Machine-learning estimates for real and hypothetical materials (not simulated directly).

Br1 F5 Ir1 Rb2 (I4mm)
functional: ML-r2SCAN+rVV10
cohesive energy with spin-orbit coupling: 3.78 eV/atom